Compound; Space group; Case; Functional; Remark; Result
amorphous SiO2/HfO2 with an oxide layer of 75% Be and 25% B; -; -; ML-r2SCAN; "a learned potential made the glass; this method failed a lab check; the HfO2 is largely crystalline"; gate threshold voltage shift 0.08 V
AgGaTe3Zn; No. 8; chromium at the zinc position; ML-r2SCAN+rVV10 with HSE06 band edges; further charges may be stable; (+1/0) donor level above the valence band 0.0 eV
junction between InAlAs (In fraction 0.75) and ZnMgSe (Zn fraction 0.25) on GaSb(001); -; -; ML-HSE06 + spin-orbit coupling; this method failed a lab check; hole barrier from In0.75Al0.25As into Zn0.25Mg0.75Se 1.3 eV
LaSe3Sn; No. 14; -; ML-r2SCAN+rVV10; -; conduction-band effective mass 1.0 m_0
C2Er2Lu; No. 141; (114) face; ML-RPBE; -; RPBE adsorption energy of CO -2.4 eV
O6SnSrTi2; No. 107; -; ML-HSE06; -; optical permittivity ε_opt 5.2
thallium tantalum selenide (Tl3TaSe4); No. 217; (110) face; ML-r2SCAN; -; IP 5.4 eV
FeGe3Ir2; No. 62; (301) face; ML-r2SCAN; -; work function Φ 4.7 eV
Mg2Y on Ge(110); -; -; ML-r2SCAN; -; interface energy per unit area -1.2 J/m²
HfPt2Sn3; No. 224; (111) face; an ML model of the study of adsorption in HSE06 (starting from r2SCAN's structures); -; E_ads(N) from HSE06 -0.2 eV
C(110) (diamond structure) with an Al(111) overlayer; -; -; ML-r2SCAN+rVV10 with HSE06 band edges; -; n-SBH 4.2 eV
interface between V3Ir and AlP(001); -; -; ML-r2SCAN; -; interface energy per unit area 1.3 J/m²
B4Ba2O11Sc2; No. 15; potassium at the barium position; ML-r2SCAN with HSE06 band edges; further charges may be stable; (0/-1) acceptor level above the valence band 1.2 eV
Pmn21 Te2SO7(010) on Pmmm KAuO2(010); -; -; ML-r2SCAN+rVV10; this method failed a lab check; W_sep 0.2 J/m²
a-(Al2O3)0.658(SiO2)0.246(La2O3)0.096; -; -; ML-r2SCAN; a learned potential made the glass; static dielectric constant 10
a-Si0.88Hf0.04Ba0.05B0.03O1.36N0.38; -; -; ML-r2SCAN+rVV10; a learned potential made the glass; gravimetric density 2.9 g cm⁻³
tetragonal CdAs2(100) deposited on rhombohedral CaGa2As2(10-14); -; -; ML-r2SCAN+rVV10 with HSE06 band edges; -; hole barrier from CdAs2 into CaGa2As2 -1.3 eV
ErLaSi8; No. 42; -; ML-r2SCAN; 4f levels left out; predicted band gap 0.0 eV
interface between NbN and Ge(001); -; -; ML-r2SCAN; -; interface energy per unit area 0.8 J/m²
Al3As5Ba3; No. 167; rubidium at the barium position; ML-r2SCAN+rVV10 with HSE06 band edges; further charges may be stable; (0/-1) acceptor level above the valence band 0.1 eV
CrCu2O4; No. 227; -; ML-r2SCAN+U; -; E_f -1.2 eV atom⁻¹
Al3Ni2Rh; No. 164; -; ML-r2SCAN; -; predicted band gap 0.0 eV
O8Sb2TiZn; No. 3; temperature: 300; ML-r2SCAN; -; isotope-pure κph at room temperature, averaged over directions (BTE, r2SCAN) 9 W/mK
Fm-3m CaTe(100) on Pca21 HfO2(100); -; -; ML-r2SCAN+rVV10 with HSE06 band edges; -; hole barrier from CaTe into HfO2 3.7 eV